# Surrogate-model predictions for materials that may not exist

ML-r²SCAN predicts that rhombohedral Zr$_{6}$MnSi$_{2}$NiRh$_{2}$ (space group #160) has a R(450 nm) of 49.4 %.